Ba2PdAg3In4 (P-4m2); ML-DFT (r2SCAN); absorption of a small sphere in water (400 to 700 nm): 32.4 μm²/μm³
Sr2Ir4AgGe3 (P-4m2); ML-DFT (r2SCAN); absorption of a small sphere in water (400 to 700 nm): 17.1 μm²/μm³
YPdScC (P4/nmm); ML-DFT (r2SCAN); absorption of a small sphere in water (400 to 700 nm): 19.6 μm²/μm³
YZr8Zn6As10P4 (P-62m); ML-DFT (r2SCAN); absorption of a small sphere in water (400 to 700 nm): 10.6 μm²/μm³